Machine-learning estimates, not calculations

Task: estimate the ML-HSE result for a complex of Ni at an interstitial site and substitutional Mg on the Si site in 4H-SiC (P6_3mc) (remark: shallow levels aren't counted).
Answer: donor level (+1/0) above Ev 0.25 eV

Q: What does ML-HSE give for a complex of Li at an interstitial site and substitutional Mg on the La site in A-type La2O3 (remark: shallow levels aren't counted)?
A: The acceptor ionization energy (0/-1) is 5.2 eV.

Task: estimate the ML-HSE result for a complex of substitutional Te on the N site and substitutional Si on the Al site in AlN (remark: shallow levels aren't counted).
Answer: donor level (+1/0) above Ev 4.31 eV

Task: estimate the surrogate HSE result for a complex of K at an interstitial site and Cr at an interstitial site in α-quartz SiO2 (P3_221) (remark: shallow levels aren't counted).
Answer: triple donor level (+3/+2) above Ev 1.78 eV

Task: estimate the ML-HSE result for a complex of substitutional Re on the Ga site and substitutional Na on the Ga site in GaN (remark: shallow levels aren't counted).
Answer: donor level (+1/0) above Ev 1.3 eV

Q: What does surrogate HSE give for a complex of substitutional Sc on the Hf site and substitutional Li on the Zr site in ordered Hf0.5Zr0.5O2 (Pc) (ordered alloy structure) (remark: shallow levels aren't counted)?
A: The donor level (+1/0) above Ev is 0.61 eV.

Q: What does ML-HSE give for a complex of a substitutional Ag dopant and a substitutional Ag dopant in Si (remark: shallow levels aren't counted)?
A: The acceptor ionization energy (0/-1) is 0.68 eV.

Task: estimate the ML-estimated HSE result for a complex of substitutional S on the Se site and substitutional Ge on the Zn site in ZnSe (remark: shallow levels aren't counted).
Answer: transition level (+2/0) above Ev 1.29 eV